All results below come from a machine-learned surrogate that estimates what the named method would give; none is a calculation or measurement. Some random noise has been added.

Going by ML-predicted DFT (r2SCAN), the minimum segregation energy (interface minus semiconductor interior, at the most favourable site) for a single palladium interstitial at the boundary between Si (110) and a film of Ag (remark: an idealized interface) should be -1.4 eV.
Evaluating the segregation energy per atom (most stable interface position minus a position inside the semiconductor) for an extra palladium atom between lattice sites located at the Si (100)/NiAs₂ (relaxed from COD 9012572) boundary (remark: an idealized interface) with ML-predicted DFT (r2SCAN) gives about -1.6 eV.
For one molybdenum atom in an interstitial position located at the Si (100)/Gd boundary (remark: an idealized interface), the ML-predicted DFT (r2SCAN) bulk-to-interface transfer energy (dopant energy at the best interface site minus that in the semiconductor) is -3.1 eV.
Our ML-predicted DFT (r2SCAN) estimate of the segregation energy (energy change on moving the dopant from inside the semiconductor to its most stable interface site) for a substitutional magnesium atom in the interfacial region of PdH/Si (111) (remark: an idealized interface) is -3.5 eV.
ML-predicted DFT (r2SCAN) puts the interface segregation energy for an extra iron atom between lattice sites at the plane of contact between a-Mg₀.₈Al₀.₂O₁.₁ and Si (100) (remark: an idealized interface; a learned potential made the glass) at -0.41 eV.
The ML-predicted DFT (r2SCAN) functional places the energy of segregation (dopant at the optimal interface site minus dopant in the semiconductor) for one tin atom in place of a host Si atom at an interface site in the WNi₄ (relaxed from COD 1523560)/Si (110) stack (remark: an idealized interface) at about -0.3 eV.
If you need the energy of segregation (dopant at the optimal interface site minus dopant in the semiconductor) for an interstitial chlorine atom at the junction of ScNiSi and Si (100) (remark: an idealized interface), ML-predicted DFT (r2SCAN) gives -4.0 eV.
For a system consisting of an extra fluorine atom between lattice sites at the interface of Si (100) with an overlayer of Tl (hcp) (remark: an idealized interface), the ML-predicted DFT (r2SCAN) interfacial segregation energy (energy at the preferred interface site, taking the semiconductor interior as zero) is -1.72 eV.
Based on ML-predicted DFT (r2SCAN), the best-site segregation energy (interface minus semiconductor interior) for a single ruthenium interstitial at the plane of contact between Zr and Si (111) (remark: an idealized interface) is estimated at -3.07 eV.
